Values estimated by a neural network for materials that may not exist (not simulated directly)

- TiMgCu4 (P6/mmm, hexagonal): ML-DFT-r2SCAN C44 34.4 GPa
- TlV3O8 (P21/m): ML-DFT-r2SCAN C44 15.7 GPa
- ScW2B6 (Immm): ML-DFT-r2SCAN C44 219.6 GPa
- C8H10KClO6Te (P-1, triclinic): ML-r2SCAN+rVV10 C44 8.6 GPa
- K2CeTeO6 (Fm-3m): ML-DFT-r2SCAN C44 57.2 GPa
- K3Au4Te4 (Pbam, orthorhombic): ML-DFT-r2SCAN C44 11.0 GPa
- Ti6CoIr4Pt10 (P3m1, trigonal): ML-DFT-r2SCAN C44 99.9 GPa
- Ba5NiAu4 (P4/mmm, tetragonal): ML-DFT-r2SCAN C44 13.7 GPa
- SF4 (P2/c): ML-r2SCAN+rVV10 C44 5.0 GPa
- Gd11Bi5O24 (C2): ML-DFT-r2SCAN C44 40.5 GPa
- Mo2Pt9Cu (P4/mmm, tetragonal): ML-DFT-r2SCAN C44 119.3 GPa
- CaSc2Pd3 (P4/mmm, tetragonal): ML-DFT-r2SCAN C44 31.7 GPa